Rough figures, taken from calculations and perturbed at random

* TiO2 (P42/mnm), Ge_Ti–V_Ti complex with charge -4, rutile: approximate r2SCAN hopping barrier for long-range diffusion (along [0 0 1]) 1.67 eV
* GeO2 (P3121), Zr interstitial in charge state +2, α-quartz: approximate r2SCAN (remark: At the highest saddle the closed shell isn't the lowest electronic state) migration barrier (along [0 0 1]) 2.92 eV